Machine-learning estimates, not calculations

## baddeleyite-type hafnia, Fe substitutional on Hf complexed with a F substitutional on O (Fe_Hf–F_O)
surrogate HSE results
binding energy (positive if they attract) (F_O(+1) + Fe_Hf(+1) → F_O–Fe_Hf(+2)): -0.17 eV